YRhGa₃ in P2₁/m was studied in ML-DFT (r2SCAN), where its interband contribution to ε2 at 1 eV equals 35.4.
CaY₂AuCl in P4/mmm was studied in ML-DFT (r2SCAN), where its interband contribution to ε2 at 1 eV equals 21.3.
Within ML-DFT (r2SCAN), Pt₃CuZn₄ in I4/mmm is found to have an interband contribution to ε2 at 1 eV of 24.4.
Within ML-DFT (r2SCAN), Ca₂MnZn₇ in P4̄m2 is found to have an interband contribution to ε2 at 1 eV of 37.1.
Within ML-DFT (r2SCAN), NbPCu₁₀ in Pmmm is found to have an interband contribution to ε2 at 1 eV of 44.5.
RuAlGe in F4̄3m was studied in ML-DFT (r2SCAN), where its interband contribution to ε2 at 1 eV equals 13.6.
LaYPt4Ga2 in R-3m was studied in ML-DFT (r2SCAN), where its interband contribution to ε2 at 1 eV equals 35.9.
Within ML-DFT (r2SCAN), Sc₂IrAg₁₆ in R3m is found to have an interband contribution to ε2 at 1 eV of 45.1.
Y₃Hf₉Ga₂ in Immm was studied in ML-DFT (r2SCAN), where its interband contribution to ε2 at 1 eV equals 40.9.
Ti₃Co₄Au in P4/mmm was studied in ML-DFT (r2SCAN), where its interband contribution to ε2 at 1 eV equals 26.1.
CaRh2Al3 in Cmcm was studied in ML-DFT (r2SCAN), where its interband contribution to ε2 at 1 eV equals 34.1.
Pd₇InGe₂As₂ in C2/m was studied in ML-DFT (r2SCAN), where its interband contribution to ε2 at 1 eV equals 42.7.
Within ML-DFT (r2SCAN), LaPd6In in P4/mmm is found to have an interband contribution to ε2 at 1 eV of 26.1.
Within ML-DFT (r2SCAN), Ga14Ni3Rh12Au7 in P3m1 is found to have an interband contribution to ε2 at 1 eV of 36.3.
Within ML-DFT (r2SCAN), Sc₂ZrFe₄Ga₄ in Immm is found to have an interband contribution to ε2 at 1 eV of 35.8.
Within ML-DFT (r2SCAN), CaPd₂As₂ in P4/nmm is found to have an interband contribution to ε2 at 1 eV of 37.0.
Hf₃ON₂ in Immm was studied in ML-DFT (r2SCAN), where its interband contribution to ε2 at 1 eV equals 34.7.
Within ML-DFT (r2SCAN), Mg₄Co₄Ni₃P₄PdW₆ in P3 is found to have an interband contribution to ε2 at 1 eV of 38.1.
Within ML-DFT (r2SCAN), TlCu2Se2 in I4/mmm is found to have an interband contribution to ε2 at 1 eV of 2.58.
Within ML-DFT (r2SCAN), La₃PdPt₂Sn₃ in Pca2₁ is found to have an interband contribution to ε2 at 1 eV of 29.8.
Within ML-DFT (r2SCAN), Ag₂CdIn in Fm3̄m is found to have an interband contribution to ε2 at 1 eV of 7.5.
Zr₂ZnIn in P4/mmm was studied in ML-DFT (r2SCAN), where its interband contribution to ε2 at 1 eV equals 29.4.
Ba₂Y₂Ag₆P₃Pd in C2/m was studied in ML-DFT (r2SCAN), where its interband contribution to ε2 at 1 eV equals 11.1.
Within ML-DFT (r2SCAN), BaIn₂Si in Amm2 is found to have an interband contribution to ε2 at 1 eV of 26.8.